silver barium arsenide (AgBaAs) [P6̄m2, no. 187] was studied in ML-r²SCAN+rVV10 and r²SCAN, where its mean longitudinal optical phonon energy equals 19 meV.